Compound & Space group & Method & Least unscreened plasma energy over polarisations [eV] \\
\hline
Ti2TmNiPd2Al2 & P4/m & ML-r²SCAN & 2.7 \\
Ca$_3$Y$_3$Ag$_4$ & Amm2, orthorhombic & ML-r²SCAN & 2.2 \\
Sm$_2$Ta$_6$Cr$_3$Te$_{22}$ & C2/m, monoclinic & ML-r²SCAN+rVV10 & 0.7 \\
Rh4PtCu2Ga & P4/mmm & ML-r²SCAN & 3.5 \\
Ba$_8$Zr$_9$Ga$_4$Rh$_6$ & P4$_2$/n, tetragonal & ML-r²SCAN & 1.3 \\
Ta$_4$Fe$_2$In$_5$ & P2/m, monoclinic & ML-r²SCAN & 1.8 \\
Ca$_6$SiBi$_2$ & P$\bar{6}$2m, hexagonal & ML-r²SCAN+rVV10 & 1.2 \\
Ta$_3$V$_4$ & I4/mmm, tetragonal & ML-r²SCAN & 4.1 \\
Rh6GeBi2 & Immm & ML-r²SCAN & 2.4 \\
Ti3Sb5Ru9Au15 & Ibam & ML-r²SCAN & 2.0 \\
Ba$_2$RhPd & P2$_1$/m, monoclinic & ML-r²SCAN & 1.8 \\
BaMg$_3$Zn$_9$Pd$_6$ & P2/c, monoclinic & ML-r²SCAN & 3.6 \\
Zr$_3$NiAg$_2$Ga$_3$ & P$\bar{6}$2m, hexagonal & ML-r²SCAN & 1.8 \\
La$_3$Co$_4$Cu$_9$Pd$_2$ & P2$_1$/m, monoclinic & ML-r²SCAN & 2.2 \\
Ta$_4$SbInC$_2$ & P$\bar{6}$m2, hexagonal & ML-r²SCAN & 3.0 \\
Na$_4$HfAl$_5$ & I4, tetragonal & ML-r²SCAN+rVV10 & 1.9 \\
Ba$_2$RuCuGa$_6$ & Amm2, orthorhombic & ML-r²SCAN & 2.3 \\
AgCu$_3$S$_3$ & R$\bar{3}$, rhombohedral & ML-r²SCAN & 2.1 \\
Al$_2$Pt$_4$CuGa$_3$ & P$\bar{4}$m2, tetragonal & ML-r²SCAN & 4.3 \\
Mg$_7$Sc$_5$Ag$_6$Au$_4$ & Pmmn, orthorhombic & ML-r²SCAN & 2.8 \\
Hf2ZrPt9 & P4/mmm & ML-r²SCAN & 1.9 \\
Sr$_2$MnRhO$_6$ & I4/m, tetragonal & ML-r²SCAN+U & 2.3 \\
ThPt$_2$Ge$_2$ & P4/nmm, tetragonal & ML-r²SCAN & 2.8 \\
Ca$_4$RhAg$_2$ & Cmcm, orthorhombic & ML-r²SCAN & 2.8 \\
ordered Al$_{1.25}$Ga$_{3.75}$Sb & Imm2, orthorhombic & ML-r²SCAN & 3.0 \\
HfZr2Rh5 & Pbam & ML-r²SCAN & 2.7 \\
Hf4Al3In3Ga6 & R3m & ML-r²SCAN & 3.0 \\
La$_3$NiRh & C2/m, monoclinic & ML-r²SCAN & 2.3 \\
AlV2N3 & P63/mcm & ML-r²SCAN & 0.9 \\
La$_4$Au & I4/mmm, tetragonal & ML-r²SCAN & 2.1 \\
Y$_6$CN$_2$ & P$\bar{3}$c1, trigonal & ML-r²SCAN & 1.4 \\
USiO & I4/mmm & ML-r²SCAN & 0.9 \\